Calculated results with some random noise added

An As_{B}-As_{B} pair in cubic BAs [F-43m, No. 216] was studied in approximate HSE, where its binding energy of the complex for As_{B}^× + As_{B}^× -> (As_{B}-As_{B})^× (positive = bound) equals 0.4 eV.
A H_{i}-Re_{W} pair in 2H-WS2 was studied in approximate HSE (remark: the donor level of Re_W is probably too deep), where its binding energy of the complex for n-type limit, EF = Ec (positive = bound) equals 0.54 eV.
Within approximate HSE, a Sn_{In}-Ga_{Zn} pair in InGaZnO4 [P2/m, No. 10] (alloy in an ordered configuration) is found to have a binding energy of the complex for neutral defects (positive = bound) of -0.16 eV.
An Y_{Al}-Ti_{Al} pair in corundum (Al2O3) was studied in approximate HSE, where its binding energy of the complex for Ti_{Al}^• + Y_{Al}^• -> (Ti_{Al}-Y_{Al})^•• (positive = bound) equals 0.08 eV.
Within approximate HSE, O on N's site next to O on N's site in β-Si3N4 [P63/m] (remark: some electrons of O_N–O_N(-3) may be the host's own; the host may rearrange around O_N(-1)) is found to have a binding energy of the complex for O_{N}′ + O_{N}′ + e⁻ -> (O_{N}-O_{N})′′′ (positive = bound) of 0.6 eV.
Within approximate HSE, Ga on Al's site next to Ga on Al's site in wurtzite AlN [P63mc] is found to have a binding energy of the complex for neutral defects (positive = bound) of 0.03 eV.
Within approximate HSE, a Cl_{i}-C_{Si} pair in Si is found to have a binding energy of the complex for C_{Si}^× + Cl_{i}^• -> (C_{Si}-Cl_{i})^• (positive = bound) of 1.07 eV.
Within approximate HSE, a Te_{As}-Te_{As} pair in CuAu-type In0.5Ga0.5As (alloy in an ordered configuration) is found to have a binding energy of the complex for Te_{As}^• + Te_{As}^• -> (Te_{As}-Te_{As})^•• (positive = bound) of -0.68 eV.
A Ge_{La}-F_{O} pair in hexagonal La2O3 [P-3m1, No. 164] was studied in approximate HSE, where its binding energy of the complex for F_{O}^• + Ge_{La}^• -> (F_{O}-Ge_{La})^•• (positive = bound) equals 0.59 eV.
As on Ge's site next to F on O's site in rutile GeO2 [P42/mnm] was studied in approximate HSE, where its binding energy of the complex for As_{Ge}^• + F_{O}^• -> (As_{Ge}-F_{O})^•• (positive = bound) equals -0.31 eV.
A Ti_{Hf}-Si_{Hf} pair in o-HfO2 [Pca2_1, No. 29] was studied in approximate HSE, where its binding energy of the complex for Si_{Hf}^× + Ti_{Hf}^× -> (Si_{Hf}-Ti_{Hf})^× (positive = bound) equals 0.65 eV.
A Vac_{Al}-Hf_{Al} pair in rhombohedral LaAlO3 was studied in approximate HSE (remark: the host may rearrange around Hf_Al–v_Al(+2); the host may rearrange around v_Al(+1)), where its binding energy of the complex for Hf_{Al}^• + Vac_{Al}^• -> (Hf_{Al}-Vac_{Al})^•• (positive = bound) equals -0.14 eV.